Calculated results with some random noise added

approximate HSE06 gives a complex of substitutional lanthanum on the hafnium sublattice and niobium in place of one hafnium atom in baddeleyite-type HfO2 an association energy for La_Hf(-1) + Nb_Hf(-1) → La_Hf–Nb_Hf(-2) of -0.26 eV.